Estimates, from a fitted model

# ML-estimated total thermal conductivity [W/(m K)]; ML-estimated formation enthalpy per atom [eV/atom]; ML-estimated Young's modulus [GPa]
BaLaInS4 = 0.99 -1.88 61
YNi0.98Co0.02Sb = 2.64 -0.97 137
Ag3InTe3 = 0.333 -0.24 30.5
AgBiTeO = 0.61 -0.60 54
Li0.71Ag0.29InSe2 [Pna2_1, orthorhombic] = 1.51 -0.82 39.8
Eu3In4Sn = 5.1 -0.61 58
GdGaSb2 = 11.7 -0.71 81
CsTlBr2 = 0.367 -1.46 17.2